Estimates for ideal, clean interfaces

crystal	functional	work of separation [J m⁻²]
hexagonal ZrB2(11-20)/MAX-phase Ti2GaN(10-11) interface	estimated r2SCAN+rVV10	3.2